Machine-learning estimates, not calculations

Within ML-r2SCAN+rVV10, monoclinic Ni3Sn4(001) on cubic BaSnO3(100) (remark: this method failed a lab check: work of separation) is found to have a separation work of 1.6 J m⁻².
Within ML-r2SCAN+rVV10, I4/mcm Ta5Si3(101) on Fm-3m ZrO2(111) (remark: this method failed a lab check: work of separation) is found to have a separation work of 1.8 J m⁻².